Learned estimates of DFT results for materials that may not exist (not calculations)

When MnPdIrGa [F-43m] is calculated with ML-DFT (r2SCAN), the mean sound speed is 2.34 km/s.

When tetragonal As1 Ba2 Pd4 Si3 [P-4m2, No. 115] is calculated with ML-DFT (r2SCAN), the mean sound speed is 2.38 km/s.